# Output of a DFT surrogate for materials that may not exist (not first-principles results)

When Nb3Ir12Ge2 (C222) is calculated with ML-r²SCAN, the bulk modulus B0 is 303 GPa.

We ran ML-r²SCAN on melt-quenched amorphous B₇₄Zr₁₂Al₁₄ (remark: a learned potential made the glass) and found that its per-atom formation energy is -0.20 eV per atom.

We ran ML-r²SCAN on Ca₂ICu₃Ga₄ (No. 115) and found that its plasma frequency ωp is 4.86 eV.

We ran ML-HSE on C substituting for N in Ca(N₃)₂ (No. 70) (remark: further charges may be stable) and found that its acceptor ionization energy (0/-) is 1.82 eV.

When Al6Cr7Si11 (Imma) is calculated with ML-r²SCAN, the ΔHf is -0.17 eV per atom.

We ran ML-r2SCAN+rVV10 on CuMnAs (100) (P4/nmm) on a CaGeN₂ (110) (I-42d) substrate (remark: this method failed a lab check) and found that its work of separation W_sep is 1.68 J m-2.

When Sc21Al2Cd14Ag18 (Pmm2) is calculated with ML-r²SCAN, the plasma frequency ωp is 2.60 eV.

When Rb₃CuNi₂PtAu₄ (No. 160) is calculated with ML-r²SCAN, the predicted electronic band gap is 0.00 eV.

When a (010)-oriented Tl₂HgSnBr₄ surface (No. 12) is calculated with ML-r2SCAN+rVV10, the VBM depth below vacuum is 5.43 eV.

When Si₁₁H₁₁NO₃Mg₂ (No. 12) is calculated with ML-r2SCAN+rVV10, the average electron effective mass is 1.26 mₑ.

When Mn₂RhIr₆ (No. 12) is calculated with ML-r²SCAN, the rigidity modulus is 164 GPa.

We ran ML-r2SCAN with HSE06 band edges on Li substituting for Hg in Cu₂HgGeSeS₃ (No. 8) (remark: further charges may be stable) and found that its acceptor ionization energy (0/-) is 0.03 eV.

We ran ML-r²SCAN on melt-quenched amorphous 29.4La₂O₃-52.9SiO₂-17.6Ta₂O₅ (mol%) (remark: a learned potential made the glass) and found that its ΔE_form is -3.29 eV per atom.

We ran ML-r²SCAN on C9H10O2 (P21) and found that its rigidity modulus is 5.1 GPa.

We ran ML-r²SCAN on a neutral Si-site vacancy in Ta₄Si₃O₁₆ (No. 217) (μ_Si at the Si-rich limit) and found that its ΔEf is 13.54 eV.

We ran ML-HSE on As₁₃H₁₅NO₅ (No. 2) and found that its predicted electronic band gap is 2.10 eV.